Surrogate-model predictions

formula & space group & system & functional & remark & result \\
\hline
HfO2 & Pca21 & Lu_Hf substitution beside an In_Hf substitution & surrogate HSE06 & - & neutral complex dissociation energy 0.79 eV \\
wurtzite AlN & - & Sb on Al's site next to a vacancy of N & ML-HSE06 & shallow levels aren't counted & transition level below conduction band (-1/-2) 0.54 eV \\
monoclinic ZrO2 & P21/c & Cl_O-In_Zr pair & ML-predicted HSE06 & shallow levels aren't counted & energy of the +2/0 transition below the conduction band bottom 4.46 eV \\
cubic Sc2O3 & - & 1NN complex of the O monovacancy with the Hf_Sc substitutional defect & estimated HSE06 & - & binding energy when E_F lies at mid-gap -0.6 eV \\
cassiterite (SnO2) & - & magnesium atom occupying a tin site next to nitrogen on the oxygen site & surrogate HSE06 & - & complex binding energy, Mg_Sn(0) + N_O(+4) → Mg_Sn–N_O(+4) 3.84 eV \\
β-Ga2O3 & C2/m & single B atom replacing Ga and Ti at a site normally held by Ga on neighbouring sites & ML-predicted HSE06 & - & association energy for B_Ga(0) + Ti_Ga(+1) → B_Ga–Ti_Ga(+1) 0.15 eV \\
GaP & F-43m & interstitial F atoms in the +1 charge state, zinc-blende & ML-predicted HSE06 & - & migration barrier 1.94 eV \\
α-Al2O3 & - & O atom at an interstitial site beside a Cr atom at an interstitial site & ML-predicted HSE06 & - & binding energy of the neutral pair 3.17 eV \\